These calculated values have been blurred a little, so none is exact

{"compound": "β-Si3N4", "space_group": "P63/m", "system": "O_N-O_N complex", "method": "approximate HSE06", "remark": "the host may rearrange around O_N–O_N(-2)", "E(0/-2) − E_VBM [eV]": 4.61}
{"compound": "bixbyite Y2O3", "system": "aluminum atom occupying an yttrium site", "method": "approximate HSE06", "+2/+1 charge-state transition energy above the VBM [eV]": 0.86}
{"compound": "zinc-blende GaAs", "space_group": "F-43m", "system": "complex of a silicon atom occupying a gallium site and a V_Ga vacancy", "method": "approximate HSE06", "position of the 0/-1 level above the VBM [eV]": 0.09}
{"compound": "sapphire (Al2O3)", "system": "N on O's site next to Zr on Al's site", "method": "approximate HSE06", "remark": "N_O–Zr_Al(+4) may not be converged; the host may rearrange around N_O–Zr_Al(+4)", "location of ε(+4/+2) above the valence band edge [eV]": 1.04}